Estimates from a network trained on simulations for possibly hypothetical materials.

Task: estimate the ML-r²SCAN result for ordered Cd0.2Mg0.8Se in P3m1, #156.
Answer: bulk modulus 49.8 GPa

Task: estimate the ML-r2SCAN+rVV10 with HSE06 band edges result for tetragonal Ba2PbO4 (001) covered by orthorhombic ZrGe2 (010) (remark: this method failed a lab check).
Answer: electron barrier -0.20 eV

Q: What does ML-r²SCAN give for Ga2Mg4Ba3KP7 in C2/c, #15?
A: The shear modulus is 30.4 GPa.

Task: estimate the ML-HSE06 result for amorphous Ga51Se12S37 (remark: a learned potential made the glass).
Answer: predicted gap without tail states 2.74 eV

Task: estimate the ML-r2SCAN with HSE06 band edges result for an AuIn2 contact on AlN (000-1) (remark: this method failed a lab check).
Answer: electron barrier 3.39 eV

Task: estimate the ML-r²SCAN result for IrBa3NaO6 in I4cm, #108.
Answer: bulk modulus 89 GPa

Q: What does ML-r²SCAN give for crystalline ZnSc on amorphous HfO2 (remark: a learned potential made the glass)?
A: The unrelaxed work of separation is 3.77 J/m².

Task: estimate the ML-r²SCAN result for Ho12Al5Si25Au18 in C222_1, #20.
Answer: plasma frequency 2.52 eV

Q: What does ML-r²SCAN give for La4N3Ni2 in P2/m?
A: The energy of formation is -1.08 eV per atom.

Task: estimate the ML-r²SCAN result for NaYP2S6 in P-1.
Answer: mean electron mass 1.28 electron masses

Task: estimate the ML-r²SCAN result for Sn2ZrBa3O9 in P-3m1, #164 (remark: without LO-TO splitting).
Answer: top optical phonon 776 cm⁻¹

Q: What does ML-r2SCAN with HSE06's shift give for non-crystalline Te0.74Bi0.14Si0.12O1.93 (remark: a learned potential made the glass; this method failed a lab check)?
A: The predicted Tauc gap is 3.66 eV.

Q: What does ML-r²SCAN give for Y2Si5C5N2 in R3m, #160?
A: The electronic permittivity by r2SCAN is 7.49.

Q: What does ML-r²SCAN give for AlCoGe in P4/nmm, #129?
A: The resistivity at 300 K is 18.2 μΩ cm.

Q: What does ML-r²SCAN give for AlMnBa2N3 in P6_3mc, #186?
A: The predicted band gap is 0.30 eV.

Task: estimate the ML-r2SCAN+rVV10 result for GaMn2CsSb4Te10 in Pnma, #62.
Answer: bulk modulus 25.1 GPa

Q: What does ML-r²SCAN give for Mg3As in I4/mmm, #139?
A: The plasma frequency is 5.06 eV.

Q: What does ML-r²SCAN give for the Bi2Sc(021) surface in Cmcm, #63?
A: The surface energy is 0.53 J/m².

Q: What does ML-r²SCAN give for LaDyO2Cl2 in P2?
A: The energy of formation is -3.48 eV per atom.

Task: estimate the ML-r2SCAN on a learned potential's paths result for La vacancy hopping in La3SbO7 in Cmcm, #63 (ion charge: 3, path: the easiest).
Answer: migration barrier 2.08 eV

Q: What does ML-r²SCAN give for the Ti2Sr5N6(11-1) surface in C2/c, #15?
A: The ionization potential is 2.29 eV.

Task: estimate the ML-r²SCAN result for the Tl2Mg(SO4)2·2H2O(103) surface in P-1, #2.
Answer: surface energy 0.26 J/m²

Q: What does ML-r2SCAN+rVV10 give for Li2TlKBr4 in I222, #23?
A: The mean electron mass is 1.03 electron masses.

Q: What does ML-HSE06 + SOC give for the GaAs0.25P0.75/AlAs0.8125Sb0.1875 heterojunction on a (001) In0.1875Ga0.8125P substrate (remark: this method failed a lab check)?
A: The electron barrier from the first layer into the second is -0.51 eV.